Surrogate-model predictions

ML-predicted HSE06 gives Si hopping via vacancies in CdTe (space group F-43m) (zinc-blende, on Cd's site, paired with a vacancy of Cd, charge 0) a migration energy of 1.81 eV.
estimated r2SCAN predicts that the +1 state of N(i) in GaSb (space group F-43m) (zinc-blende) has a migration barrier of 0.73 eV.
ML-estimated HSE06 predicts that the +1 state of diffusing Ru interstitials in zinc-blende BAs has an energy barrier for diffusion (excluding formation) of 2.18 eV.
ML-estimated r2SCAN predicts that the -1 state of the interstitial P atom in SiC (space group F-43m) (3C) has a long-range migration barrier of 1.61 eV.
surrogate HSE06 gives Cr migration by the interstitial mechanism in GeO2 (space group P3121) (α-quartz, charge +1) a migration barrier of 0.38 eV.
estimated r2SCAN gives Fe substituting Al and migrating via a Al vacancy in the -2 charge state in θ-Al2O3 a migration barrier of 2.8 eV.
estimated HSE06 gives interstitial vanadium diffusion in tetragonal zirconium dioxide (q=+2) a migration barrier of 2.42 eV.
ML-estimated r2SCAN predicts that interstitial Co [0] in bulk hexagonal BN has a migration enthalpy of 0.23 eV.
ML-estimated r2SCAN predicts that diffusing Sr interstitials in the +2 charge state in La2O3 (space group P-3m1) (hexagonal) has a migration barrier of 1.51 eV.
ML-r2SCAN gives Ga substituting As and migrating via a As vacancy with charge +1 in AlAs (space group F-43m) (zinc-blende) a diffusion barrier of 2.45 eV.
ML-predicted HSE06 gives Br(i), q = +1 in LaAlO3 (rhombohedral) an energy barrier for diffusion (excluding formation) of 1.65 eV.
ML-predicted HSE06 predicts that the interstitial Re atom [0] in diamond has a migration barrier of 3.34 eV.
surrogate r2SCAN gives F on W moving with a neighbouring V_W in W (space group Im-3m) (bcc) a diffusion barrier of 1.51 eV.
estimated r2SCAN predicts that the Sc interstitial in the +3 charge state in Y3Al5O12 (garnet) has an energy barrier for diffusion (excluding formation) of 1.11 eV.
surrogate HSE06 predicts that mobile interstitial As with charge +1 in WSe2 (space group P63/mmc) (bulk 2H) has a rate-limiting migration barrier of 0.99 eV.
surrogate r2SCAN gives vacancy-assisted F on Te sites (with V_Te) [+3] in ZnTe (zinc-blende) a long-range migration barrier of 1.36 eV.
ML-predicted HSE06 gives interstitial Br atoms in the +1 charge state in rhombohedral YOF a migration barrier of 1.32 eV.